# Machine-learning estimates for known or invented materials (not simulated directly)

We ran ML-DFT (r2SCAN) on CoCu2In2PdTa2 [P-4m2] (remark: probably metallic, and in good metals electrons carry most of the heat) and found that its minimum lattice thermal conductivity is 0.778 W/(m K).

We ran ML-DFT (r2SCAN) on Co2Ga3RhTi3 [P-62m] (remark: probably metallic, and in good metals electrons carry most of the heat) and found that its minimum lattice thermal conductivity is 1.18 W/(m K).

We ran ML-r²SCAN+rVV10 on AgMg2YbSe4 [Cm] and found that its minimum lattice thermal conductivity is 0.456 W/(m K).

We ran ML-DFT (r2SCAN) on ZnTiNi2 [P21/m] (remark: probably metallic, and in good metals electrons carry most of the heat) and found that its minimum lattice thermal conductivity is 1.10 W/(m K).

We ran ML-r²SCAN+rVV10 on C8H24Cl3Nb4O4Pd [C2] and found that its minimum lattice thermal conductivity is 0.796 W/(m K).

We ran ML-DFT (r2SCAN) on YRh5As3 [Pnma] (remark: probably metallic, and in good metals electrons carry most of the heat) and found that its minimum lattice thermal conductivity is 0.90 W/(m K).

We ran ML-DFT (r2SCAN) on BaGa2Ti2O8 [P-3] and found that its minimum lattice thermal conductivity is 0.86 W/(m K).

We ran ML-DFT (r2SCAN) on Ni3Zn3O [Fd-3m] (remark: probably metallic, and in good metals electrons carry most of the heat) and found that its minimum lattice thermal conductivity is 1.21 W/(m K).

When Sr5Cu3 [P4/mmm] is calculated with ML-DFT (r2SCAN) (remark: probably metallic, and in good metals electrons carry most of the heat), the minimum lattice thermal conductivity is 0.374 W/(m K).

When C4GaMnTi3V5 [Pm] is calculated with ML-DFT (r2SCAN) (remark: probably metallic, and in good metals electrons carry most of the heat), the minimum lattice thermal conductivity is 1.83 W/(m K).

We ran ML-DFT (r2SCAN) on Au3Co4Mg [I4/mmm] (remark: probably metallic, and in good metals electrons carry most of the heat) and found that its minimum lattice thermal conductivity is 0.762 W/(m K).

We ran ML-DFT (r2SCAN) on Hf4NbN5 [Immm] (remark: probably metallic, and in good metals electrons carry most of the heat) and found that its minimum lattice thermal conductivity is 1.45 W/(m K).